Estimates, from a fitted model

# ML-estimated enthalpy of formation [eV/atom]
BiOSn | -0.9
K3AlN2 | -0.50
Ga5F2 | -1.0
MgCd2 | -0.07
O2SeY2 | -3.6
B3Hg2I7S3 | -0.29
Zr3OsPb3S11 | -1.1
GaH3 | 0.17
CRb2S3 | -0.8
Ni5Pb3 [P63/mcm, No. 193] | -0.02
HfPt2 | -1.1
CCe | -0.47
AsO | -1.0
CoNiTi2 | -0.40
Ba3Mn2Cu4Bi2O12 | -1.8
ScB1.6Mg0.4 | -0.8